Compound; Theory; Remark; n-type SBH [eV]
silver(111) deposited on bismuth selenide (0001); ML-r2SCAN+rVV10 with HSE06 band edges; this method failed a lab check; -0.97
cobalt disilicide (110) deposited on boron(10-11); ML-r2SCAN+rVV10 with HSE06 band edges; this method failed a lab check; 1.56
trinickel phosphide (110) deposited on lanthanum oxychloride (001); ML-r2SCAN+rVV10 with HSE06 band edges; this method failed a lab check; 1.88
Cr5B3(001) deposited on BaHfN2(001); ML-r2SCAN+rVV10 with HSE06 band edges; this method failed a lab check; 0.18
yttrium diboride (10-11) deposited on CaMg2Bi2(10-11); ML-r2SCAN+rVV10 with HSE06 band edges; this method failed a lab check; 0.46
tantalum digermanide (0001) deposited on yttrium orthovanadate (100); ML-r2SCAN+rVV10 with HSE06 band edges; this method failed a lab check; 0.42
Mn2Au(110) deposited on gallium arsenide (100); ML-r2SCAN+rVV10 with HSE06 band edges; this method failed a lab check; 0.96
AlB2-type yttrium disilicide (10-10) deposited on CaIr2P2(0001); ML-r2SCAN+rVV10 with HSE06 band edges; this method failed a lab check; 0.38
NdCd(100) deposited on hafnium silicate (101); ML-r2SCAN+rVV10 with HSE06 band edges; "this method failed a lab check; 4f levels left out"; 1.95
rhodium(111) deposited on beryllium sulfide (110); ML-r2SCAN+rVV10 with HSE06 band edges; this method failed a lab check; 1.69
tantalum carbide (100) deposited on gallium(II) sulfide (0001); ML-r2SCAN+rVV10 with HSE06 band edges; this method failed a lab check; 0.13
B13C2(01-12) deposited on yttrium orthosilicate (20-1), fit 2; ML-r2SCAN+rVV10 with HSE06 band edges; this method failed a lab check; 2.33
V2GaC(10-10) deposited on SnF3(110); ML-r2SCAN+rVV10 with HSE06 band edges; this method failed a lab check; 0.95
trinickel diselenide (10-11) deposited on barium oxide (100); ML-r2SCAN+rVV10 with HSE06 band edges; this method failed a lab check; 1.88
lanthanum tristannide (100) deposited on palladium thiophosphate (0001); ML-r2SCAN+rVV10 with HSE06 band edges; this method failed a lab check; 0.49
zirconium disilicide (010) deposited on strontium chloride (111); ML-r2SCAN+rVV10 with HSE06 band edges; this method failed a lab check; 1.64
P6/mmm ZrB2(10-11) on I4/mmm Ba2ZrO4(001); ML-r2SCAN+rVV10 with HSE06 band edges; this method failed a lab check; 0.84
Cmcm HfTe5(010) on Fm-3m PoO2(111); ML-r2SCAN+rVV10 with HSE06 band edges; this method failed a lab check; 0.22
vanadium(110) deposited on cadmium oxide (100); ML-r2SCAN+rVV10 with HSE06 band edges; this method failed a lab check; -1.07
Sc5Ge3(10-11) deposited on zinc antimonate (100); ML-r2SCAN+rVV10 with HSE06 band edges; this method failed a lab check; -0.60
silver(111) deposited on aluminum nitride (11-20), fit 3; ML-r2SCAN+rVV10 with HSE06 band edges; this method failed a lab check; 2.84
Bi3Se4(0001) deposited on YCuO2(11-20); ML-r2SCAN+rVV10 with HSE06 band edges; this method failed a lab check; 2.94
P-3m1 PtTe2(0001) on Pnma ScAlO3(110); ML-r2SCAN+rVV10 with HSE06 band edges; this method failed a lab check; 3.57
Gd2BiO2(101) deposited on hexagonal molybdenum ditelluride (0001); ML-r2SCAN+rVV10 with HSE06 band edges; "this method failed a lab check; 4f levels left out"; 0.28
Pm-3m BaNbO3(100) on P2/c ZnWO4(010); ML-r2SCAN+rVV10 with HSE06 band edges; this method failed a lab check; 0.20
Pm-3m LaCd(100) on P63/mmc MoS2(0001); ML-r2SCAN+rVV10 with HSE06 band edges; this method failed a lab check; 0.51
tetragonal yttrium disilicide (001) deposited on magnesium metavanadate (001); ML-r2SCAN+rVV10 with HSE06 band edges; this method failed a lab check; 0.55
NdZn(111) deposited on sodium arsenide (0001); ML-r2SCAN+rVV10 with HSE06 band edges; "this method failed a lab check; 4f levels left out"; -0.41
P4/nmm HfSiS(001) on Cm AlGa3N4(010) [wurtzite (11-20)]; ML-r2SCAN+rVV10 with HSE06 band edges; this method failed a lab check; 1.88
Pm-3m MgAg(110) on Imma Zn2SnO4(001) [spinel (100)]; ML-r2SCAN+rVV10 with HSE06 band edges; this method failed a lab check; -0.05
hafnium(0001) deposited on sodium iodide (100); ML-r2SCAN+rVV10 with HSE06 band edges; this method failed a lab check; 0.84
discandium carbide (01-11) deposited on Mg3P2O8(011); ML-r2SCAN+rVV10 with HSE06 band edges; this method failed a lab check; 1.66